Estimates, from a fitted model

# ML-estimated enthalpy of formation [eV/atom]; ML-estimated modulus of rigidity [GPa]; ML-estimated volume per atom [Å³]; ML-estimated melting temperature [K]
Si<sub>3</sub>O [I4/mmm, #139] | -0.71, 51, 16.68, 1200
NaSiRh<sub>2</sub>NO<sub>4</sub> | -1.5, 62, 11.40, 1400
Cs<sub>2</sub>AgRhCl<sub>6</sub> | -1.4, 11, 27.3, 820
FeCu<sub>2</sub>SnTe<sub>4</sub> | -0.18, 19, 27.6, 900
K<sub>4</sub>ReNO<sub>4</sub> | -1.6, 14, 18.94, 980
K<sub>9</sub>Eu<sub>2</sub>Ag<sub>2</sub>As<sub>3</sub>P<sub>2</sub> | -0.64, 11, 32.5, 1000
Tl<sub>2</sub>WO<sub>3.7</sub>Se<sub>0.3</sub> | -1.6, 11, 19.64, 880
K<sub>2</sub>Fe<sub>2</sub>O<sub>3</sub> | -1.6, 22, 16.38, 1300
GaCu [Pm-3m, #221] | -0.13, 46, 13.98, 740
CoH<sub>2</sub>MoO<sub>5</sub> | -1.5, 24, 11.08, 940
CrOs<sub>2</sub>O<sub>5</sub> | -1.4, 90, 10.54, 1900
RbZnCl<sub>3</sub> | -1.8, 7.9, 28.2, 600
PrZn2 | -0.39, 23, 21.9, 1200
MoSeO<sub>5</sub> | -1.5, 22, 14.14, 780
Li<sub>3</sub>TmHo<sub>3</sub>H<sub>15</sub> | -0.59, 45, 9.50, 1100
Ag<sub>12</sub>Ti<sub>4</sub>Se<sub>13</sub> | -0.52, 12, 23.6, 1000
CuMoO3 | -1.6, 47, 11.23, 1300
Cl<sub>2</sub>MoO<sub>2</sub> | -1.5, 11, 21.0, 540
ScFe | -0.16, 43, 16.26, 1500
AlO<sub>3</sub> | -2.1, 100, 9.31, 1200
Tl6SF4 | -1.4, 9, 23.2, 690
SrBr<sub>2</sub>(H<sub>2</sub>O)<sub>2</sub> | -1.5, 13, 15.21, 640
MnNi<sub>2</sub> | -0.13, 78, 11.90, 1600
Tm6SeO12 | -3.4, 75, 12.74, 2200